Surrogate-model predictions

{"compound": "tetragonal In(101)/cubic Na(111) junction", "method": "estimated r²SCAN+rVV10", "work of separation [J/m²]": 0.99}
{"compound": "cubic YPt2(110)/cubic HfMo2(110) junction", "method": "estimated r²SCAN+rVV10", "work of separation [J/m²]": 4.73}
{"compound": "cubic LaZn(110)/cubic LuPd(110) junction", "method": "estimated r²SCAN+rVV10", "work of separation [J/m²]": 1.96}
{"compound": "W(110) [Pm-3n]/cubic ThO2(110) junction", "method": "estimated r²SCAN+rVV10", "remark": "this method failed a lab check: work of separation", "work of separation [J/m²]": 2.07}
{"compound": "cubic ThP(100)/cubic SrTl(110) junction", "method": "estimated r²SCAN+rVV10", "work of separation [J/m²]": 1.08}
{"compound": "orthorhombic ScGe(111)/hexagonal La(0001) junction", "method": "estimated r²SCAN+rVV10", "work of separation [J/m²]": 2.02}
{"compound": "P4/mmm TaRu(101) on Fm-3m Ir(111)", "method": "estimated r²SCAN+rVV10", "work of separation [J/m²]": 6.2}
{"compound": "tetragonal TiAlN2(001) [rock salt (100)]/cubic KMgF3(100) junction", "method": "estimated r²SCAN+rVV10", "remark": "this method failed a lab check: work of separation", "work of separation [J/m²]": 1.77}